Predictions of a model fitted to DFT for possibly hypothetical materials:

ML-r2SCAN+rVV10 gives amorphous Co53Nb47 oxide (remark: a learned potential made the glass) a mean bond length of 1.97 Å.

ML-r2SCAN+rVV10 predicts that amorphous Si70La13Ca9P8 oxide (remark: a learned potential made the glass) has a mean bond length of 1.87 Å.

ML-r2SCAN+rVV10 predicts that melt-quenched amorphous Si₀.₆₁La₀.₃₁Al₀.₀₈OxNy (N/(N+O) = 0.31) (remark: a learned potential made the glass) has a mean bond length of 2.08 Å.

ML-r2SCAN+rVV10 gives melt-quenched amorphous C₈₃Mo₁₃N₄ (ρ = 2.705 g/cm³) (remark: a learned potential made the glass) a mean bond length of 1.60 Å.

ML-r2SCAN+rVV10 gives amorphous Ir60La40 oxide (remark: a learned potential made the glass) a mean bond length of 2.33 Å.

ML-r2SCAN+rVV10 gives melt-quenched amorphous Si₀.₇₁Ca₀.₂₉OxNy (N/(N+O) = 0.58) (remark: a learned potential made the glass) a mean bond length of 2.00 Å.

ML-DFT (r2SCAN) gives melt-quenched amorphous N₂₉Zr₇₁ (remark: a learned potential made the glass) a mean bond length of 2.92 Å.

ML-r2SCAN+rVV10 predicts that amorphous Al62P31B7 oxynitride with 34% N (remark: a learned potential made the glass) has a mean bond length of 1.76 Å.

ML-r2SCAN+rVV10 predicts that melt-quenched amorphous Sb₅₀Se₃₄Te₁₆ (remark: a learned potential made the glass) has a mean bond length of 2.77 Å.

ML-r2SCAN+rVV10 gives amorphous Si88Zr12 oxynitride with 28% N (remark: a learned potential made the glass) a mean bond length of 1.73 Å.

ML-DFT (r2SCAN) gives a-B₁₉C₁₀Fe₆₆Mo₅ (remark: a learned potential made the glass) a mean bond length of 2.43 Å.

ML-r2SCAN+rVV10 predicts that amorphous Si37C35H21N7 at 2.781 g/cm³ (remark: a learned potential made the glass) has a mean bond length of 1.86 Å.

ML-r2SCAN+rVV10 predicts that melt-quenched amorphous SiO₂-B₂O₃-Al₂O₃ (24.8 mol% B₂O₃ and 21.2 mol% Al₂O₃, balance SiO₂) (remark: a learned potential made the glass) has a mean bond length of 1.60 Å.

ML-r2SCAN+rVV10 predicts that melt-quenched amorphous Bi₄₃N₅₇ (ρ = 2.467 g/cm³) (remark: a learned potential made the glass) has a mean bond length of 2.23 Å.

ML-r2SCAN+rVV10 gives amorphous Al82H18 at 2.319 g/cm³ (remark: a learned potential made the glass) a mean bond length of 2.32 Å.

ML-r2SCAN+rVV10 predicts that melt-quenched amorphous H₂₄N₅Te₇₁ (ρ = 2.265 g/cm³) (remark: a learned potential made the glass) has a mean bond length of 2.50 Å.

ML-r2SCAN+rVV10 predicts that melt-quenched amorphous SrO-Ta₂O₅-GeO₂ (17.6 mol% Ta₂O₅ and 12.9 mol% GeO₂, balance SrO) (remark: a learned potential made the glass) has a mean bond length of 2.35 Å.

ML-r2SCAN+rVV10 predicts that melt-quenched amorphous Ge₄₂Se₂₇Te₃₁ (remark: a learned potential made the glass) has a mean bond length of 2.57 Å.

ML-r2SCAN+rVV10 predicts that amorphous Ti67Sr26Y7 oxide (remark: a learned potential made the glass) has a mean bond length of 2.18 Å.

ML-r2SCAN+rVV10 predicts that amorphous Si57Al24B19 oxide (remark: a learned potential made the glass) has a mean bond length of 1.62 Å.

ML-r2SCAN+rVV10 gives amorphous Al62Y28Si10 oxide (remark: a learned potential made the glass) a mean bond length of 1.97 Å.

ML-r2SCAN+rVV10 predicts that melt-quenched amorphous Ge₁₇La₃Se₈₀ (remark: a learned potential made the glass) has a mean bond length of 2.41 Å.

ML-r2SCAN+rVV10 predicts that melt-quenched amorphous C₂₉Ga₁₄N₁₃Si₄₄ (ρ = 2.613 g/cm³) (remark: a learned potential made the glass) has a mean bond length of 1.97 Å.

ML-r2SCAN+rVV10 gives amorphous B36N21Ga34H9 at 2.686 g/cm³ (remark: a learned potential made the glass) a mean bond length of 1.90 Å.

ML-r2SCAN+rVV10 predicts that melt-quenched amorphous S₂₅Sb₅₁Te₂₄ (remark: a learned potential made the glass) has a mean bond length of 2.74 Å.

ML-r2SCAN+rVV10 gives melt-quenched amorphous Ga₇Te₉₃ (remark: a learned potential made the glass) a mean bond length of 2.81 Å.

ML-r2SCAN+rVV10 gives amorphous Al51Si34La15 oxynitride with 8% N (remark: a learned potential made the glass) a mean bond length of 1.93 Å.

ML-r2SCAN+rVV10 predicts that melt-quenched amorphous Se₄₀Te₄₈Zr₁₂ (remark: a learned potential made the glass) has a mean bond length of 2.65 Å.

ML-DFT (r2SCAN) gives amorphous Co52Pt29B13Sr6 (remark: a learned potential made the glass) a mean bond length of 2.61 Å.

ML-r2SCAN+rVV10 gives amorphous Ge60Hf35Ti5 oxide (remark: a learned potential made the glass) a mean bond length of 1.92 Å.

ML-r2SCAN+rVV10 gives melt-quenched amorphous SiO₂-In₂O₃-Sc₂O₃ (20.4 mol% In₂O₃ and 11.2 mol% Sc₂O₃, balance SiO₂) (remark: a learned potential made the glass) a mean bond length of 1.91 Å.

ML-DFT (r2SCAN) predicts that a-B₂₁Nb₁₁Zr₆₈ (remark: a learned potential made the glass) has a mean bond length of 2.99 Å.